At the ML-r2SCAN+rVV10 with HSE06 band edges level, a bcc Mo(110)/trigonal ZrS2(0001) stack (remark: this method failed a lab check) shows an n-type SBH of 0.25 eV. According to ML-r2SCAN+rVV10 with HSE06 band edges, a rhombohedral PdCoO2(01-15)/orthorhombic AlInN2(010) [wurtzite (10-10)] stack (remark: this method failed a lab check) has an n-type SBH of 0.95 eV. At the ML-r2SCAN+rVV10 with HSE06 band edges level, Pm-3m LaMg(100) on P63/mmc InSe(0001) (remark: this method failed a lab check) shows an n-type SBH of 0.73 eV. According to ML-r2SCAN+rVV10 with HSE06 band edges, an orthorhombic NiSi(011)/pyroxene-type BiGaO3(001) stack (remark: this method failed a lab check) has an n-type SBH of 0.44 eV. At the ML-r2SCAN+rVV10 with HSE06 band edges level, P6/mmm YSi2(10-10) on Pnma Na2S5(011), fit 2 (remark: this method failed a lab check) shows an n-type SBH of 1.65 eV. According to ML-r2SCAN+rVV10 with HSE06 band edges, a cubic FeNi3(111)/tetragonal Ba2SnO4(001) stack (remark: this method failed a lab check) has an n-type SBH of 1.18 eV. According to ML-r2SCAN+rVV10 with HSE06 band edges, a cubic FeCo(110)/α-Li3N(11-20) stack (remark: this method failed a lab check) has an n-type SBH of 0.44 eV. According to ML-r2SCAN+rVV10 with HSE06 band edges, P63/mmc Co(0001) on Fd-3m MgAl2O4(111) (remark: this method failed a lab check) has an n-type SBH of 3.28 eV. At the ML-r2SCAN+rVV10 with HSE06 band edges level, a hexagonal NbSe2(0001)/orthorhombic ZnSiN2(010) stack (remark: this method failed a lab check) shows an n-type SBH of 3.31 eV. At the ML-r2SCAN+rVV10 with HSE06 band edges level, a tetragonal W5Si3(100)/fluorite-type HgF2(100) stack (remark: this method failed a lab check) shows an n-type SBH of -0.07 eV. At the ML-r2SCAN+rVV10 with HSE06 band edges level, a cubic V3Sb(100)/cubic MgRh2O4(100) stack (remark: this method failed a lab check) shows an n-type SBH of 1.57 eV. According to ML-r2SCAN+rVV10 with HSE06 band edges, Fm-3m TaC(100) on Cmce FeSi2(110) (remark: this method failed a lab check) has an n-type SBH of 1.12 eV. According to ML-r2SCAN+rVV10 with HSE06 band edges, a hexagonal MnSb(10-10)/orthorhombic NiFe2O4(100) [spinel (110)] stack (remark: this method failed a lab check) has an n-type SBH of 0.91 eV. At the ML-r2SCAN+rVV10 with HSE06 band edges level, a B2 PrMg(100)/tetragonal SrAu2O4(100) stack (remark: this method failed a lab check; 4f levels left out) shows an n-type SBH of 0.85 eV. According to ML-r2SCAN+rVV10 with HSE06 band edges, a tetragonal Hf3Te2(001)/monoclinic LuNbO4(110) stack (remark: this method failed a lab check) has an n-type SBH of 3.01 eV. At the ML-r2SCAN+rVV10 with HSE06 band edges level, P21/c Pd7Se2(001) on Cmc21 K2S3(010) (remark: this method failed a lab check) shows an n-type SBH of 0.91 eV.